Estimates for ideal, clean interfaces

Within ML-predicted r2SCAN+rVV10, the cubic CoAl (100)/hexagonal Ru2B3 (10-12) interface is found to have a work of separation of 5.5 J m-2.
Within ML-predicted r2SCAN+rVV10, the tetragonal Ba2PbO4 (110)/hexagonal NaO (10-10) interface is found to have a work of separation of 1.2 J m-2.
Within ML-predicted r2SCAN+rVV10, Cmcm V2B3(111) on P-3m1 Ag2BaS2(0001) (remark: this method failed a lab check: work of separation) is found to have a work of separation of 1.4 J m-2.
Pm-3m FeCo(110) on F-43m CdS(110) was studied in ML-predicted r2SCAN+rVV10 (remark: this method failed a lab check: work of separation), where its work of separation equals 1.9 J m-2.
the rhombohedral CsICl2 (01-12)/tetragonal NiF2 (101) interface was studied in ML-predicted r2SCAN+rVV10, where its work of separation equals 0.3 J m-2.
the face-centered cubic Au (100)/tetragonal MnIr (112) interface was studied in ML-predicted r2SCAN+rVV10, where its work of separation equals 3.3 J m-2.
Within ML-predicted r2SCAN+rVV10, the tetragonal FePt (001)/tetragonal AcOBr (001) interface (remark: this method failed a lab check: work of separation) is found to have a work of separation of 0.7 J m-2.
Pa-3 CuS2(110) on Fm-3m Ba2MgWO6(110) was studied in ML-predicted r2SCAN+rVV10 (remark: this method failed a lab check: work of separation), where its work of separation equals 0.7 J m-2.
Within ML-predicted r2SCAN+rVV10, Pm-3m VRh3(111) on Fm-3m HgF2(100) (remark: this method failed a lab check: work of separation) is found to have a work of separation of 2.7 J m-2.
P21/c Ca3WO6(10-1) on Pnma YScO3(001) was studied in ML-predicted r2SCAN+rVV10, where its work of separation equals 3 J m-2.
Within ML-predicted r2SCAN+rVV10, the delafossite PtCoO2 (0001)/cubic LaB6 (111) interface is found to have a work of separation of 4.9 J m-2.
the cubic SrPd2 (100)/CsCl-type VTc (110) interface was studied in ML-predicted r2SCAN+rVV10, where its work of separation equals 3.1 J m-2.
Within ML-predicted r2SCAN+rVV10, the orthorhombic CsCuO (100)/orthorhombic NdBO3 (101) interface is found to have a work of separation of 0.9 J m-2.
Within ML-predicted r2SCAN+rVV10, the rhombohedral Sb2TeSe2 (0001)/tetragonal BAsO4 (100) interface is found to have a work of separation of 0.2 J m-2.
the hexagonal Ti2AlC (0001)/face-centered cubic Pb (100) interface was studied in ML-predicted r2SCAN+rVV10, where its work of separation equals 2.6 J m-2.
Within ML-predicted r2SCAN+rVV10, the body-centered cubic Ta (100)/cubic LaS (100) interface is found to have a work of separation of 1.9 J m-2.
CuAu (101)/TiSi2 (001) (C54 type) was studied in ML-predicted r2SCAN+rVV10 (remark: this method has passed no lab check, and failed one on pairs that react), where its work of separation equals 2.8 J m-2.
the Mn5Si3-type Ti5Si3 (10-10)/orthorhombic ScAlO3 (001) interface was studied in ML-predicted r2SCAN+rVV10 (remark: this method failed a lab check: work of separation), where its work of separation equals 2.8 J m-2.
the cubic GaSb (100)/orthorhombic Cs2P3 (111) interface was studied in ML-predicted r2SCAN+rVV10, where its work of separation equals 0.5 J m-2.
Within ML-predicted r2SCAN+rVV10, the cubic TiPtSn (110)/cubic NaBr (100) interface is found to have a work of separation of 0.5 J m-2.
Within ML-predicted r2SCAN+rVV10, the orthorhombic V3B4 (110)/cubic Si (100) interface (remark: this method failed a lab check: work of separation) is found to have a work of separation of 2.7 J m-2.
the hexagonal Be (10-11)/rhombohedral BaGeF6 (11-20) interface was studied in ML-predicted r2SCAN+rVV10 (remark: this method failed a lab check: work of separation), where its work of separation equals 0.7 J m-2.
Within ML-predicted r2SCAN+rVV10, P-6m2 LiPd(10-11) on I4/mcm CuAl2(101) is found to have a work of separation of 2.7 J m-2.
Within ML-predicted r2SCAN+rVV10, I41/a BaAu2O4(110) on P-3m1 CaI2(0001) is found to have a work of separation of 0.2 J m-2.
Fm-3m LaSb(100) on Pnna GeAsSe(001) was studied in ML-predicted r2SCAN+rVV10 (remark: this method failed a lab check: work of separation), where its work of separation equals 0.4 J m-2.
the trigonal Pd3P2S8 (0001)/trigonal SrZn2P2 (0001) interface was studied in ML-predicted r2SCAN+rVV10, where its work of separation equals 0.2 J m-2.
Within ML-predicted r2SCAN+rVV10, the hexagonal Be (10-11)/tetragonal WSi2 (101) interface is found to have a work of separation of 3.4 J m-2.
Within ML-predicted r2SCAN+rVV10, the MgCu2-type NdPt2 (100)/cubic Mo3Ge (100) interface is found to have a work of separation of 3.6 J m-2.
Within ML-predicted r2SCAN+rVV10, the cubic LuPd (110)/tetragonal CuBSe2 (101) interface (remark: this method failed a lab check: work of separation) is found to have a work of separation of 1.9 J m-2.
Within ML-predicted r2SCAN+rVV10, the hexagonal NbSi2 (10-10)/cubic Sc3InN (100) interface is found to have a work of separation of 2.9 J m-2.
Within ML-predicted r2SCAN+rVV10, the rhombohedral B13C2 (0001)/hexagonal WS2 (0001) interface (remark: this method failed a lab check: work of separation) is found to have a work of separation of 1 J m-2.
Within ML-predicted r2SCAN+rVV10, the full-Heusler Co2FeGa (111)/cubic YZn (110) interface is found to have a work of separation of 3.8 J m-2.